Machine-learning estimates, not calculations

crystal  method  remark  work of separation [J/m²]
ruthenium(0001)/calcium molybdate (001)  ML-predicted r2SCAN+rVV10  this method failed a lab check: a work of adhesion's change between two substrates  1.1
Fm-3m PbS(100) on Fm-3m CaS(100)  ML-predicted r2SCAN+rVV10  -  1